| crystal | space group | functional | resistivity times mean free path along worst axis [×10⁻¹⁶ Ω m²] |
|---|---|---|---|
| Pr2 Pt1 Sc4 Sn3 | P-4m2 | ML-r²SCAN | 75 |
| Ga4 In1 Mg2 Pt8 Zn1 | C2/c | ML-r²SCAN | 25 |
| As1 S5 Sc5 | C2/m | ML-r²SCAN+rVV10 | 27 |
| Co2 Rh1 Sr8 Ti1 | I4/mmm | ML-r²SCAN | 85 |